V_Ru (q = 0) in OsRu2O6 (P42/mnm) (under ruthenium-rich conditions) was studied in ML-r2SCAN, where its defect formation energy equals 3.33 eV. A neutral Y vacancy in Y2GeSe (Ima2) (Y-rich) was studied in ML-r2SCAN, where its defect formation energy equals 4.05 eV. Within ML-HSE06, V_Te (q = 0) in InMgAgTe3 (C2221) (under tellurium-rich conditions) is found to have a defect formation energy of 2.28 eV. Within ML-r2SCAN, V_Fe (q = 0) in Cd6PdFe (Pn-3) (under iron-rich conditions) is found to have a defect formation energy of 0.04 eV. A neutral O vacancy in SrP2O6 (P-31m) (O-rich) was studied in ML-r2SCAN, where its defect formation energy equals 5.12 eV. Within ML-r²SCAN+U, V_O (q = 0) in InGaAs2O8 (P3221) (under oxygen-rich conditions) is found to have a defect formation energy of 2.40 eV. Within ML-r2SCAN, V_Ca (q = 0) in Bi3Ca2Sb3 (Amm2) (under calcium-rich conditions) is found to have a defect formation energy of 3.11 eV. V_Te (q = 0) in CdYAsTe (P3m1) (under tellurium-rich conditions) was studied in ML-r²SCAN+rVV10, where its defect formation energy equals 2.71 eV.